Task: estimate the ML-r2SCAN+rVV10 result for OsAs2(010) [Pnnm] grown on Ca2Pt3O8(0001) [R-3m] (remark: this method failed a lab check).
Answer: work of separation per unit area 0.7 J/m²